Machine-learning estimates, not calculations

compound	theory	work per unit area to separate the interface into two free surfaces [J/m^2]
TaMoN(001) (P4/nmm) with a Ru(0001) (P63/mmc) overlayer	ML-predicted r²SCAN+rVV10	2.74
Fd-3m LaNi2(110) on Pm-3n V3Sb(100)	ML-predicted r²SCAN+rVV10	3.11